Approximate values from a learned model for known or invented materials (not calculations)

## a-Zr0.65Si0.2Hf0.15Ox
ML-r2SCAN with HSE06's shift results
remark: a learned potential made the glass; this method failed a lab check
predicted optical gap E_opt from Tauc extrapolation: 5.28 eV

## Ga0.73Si0.15Ge0.12 amorphous alloy
ML-r2SCAN with HSE06's shift results
remark: a learned potential made the glass; this method failed a lab check
predicted optical gap E_opt from Tauc extrapolation: 0.97 eV